Learned estimates of DFT results for real and hypothetical materials.

Calculations on Mn$_{2}$Fe$_{5}$In (I4/mmm) with ML-r²SCAN yield an average elastic wave velocity v$_{m}$ of 2.9 km s⁻¹. With ML-r²SCAN, we obtain for RbMnPuO$_{6}$ (P312) an energy separation to the next conduction band of the same spin of 0.1 eV.